A fitted model's guesses for possibly hypothetical materials (not calculations).

With ML-r²SCAN, we obtain for Y8NiAg2 in C2/m a bulk modulus of 53 GPa.